Calculated results with some random noise added

Compound	System	Functional	Result
B4 ZnO	S<sub>O</sub>–Ag<sub>Zn</sub> pair	approximate DFT-HSE06	pair binding energy ((Ag<sub>Zn</sub>–S<sub>O</sub>) (q = -1) from Ag<sub>Zn</sub> (q = -1) + S<sub>O</sub> (q = 0), positive means attraction) 0.24 eV
zinc blende CdTe	v<sub>Te</sub>–v<sub>Te</sub> pair	approximate DFT-HSE06	pair binding energy ((v<sub>Te</sub>–v<sub>Te</sub>) (q = +2) from v<sub>Te</sub> (q = 0) + v<sub>Te</sub> (q = +2), positive means attraction) 0.82 eV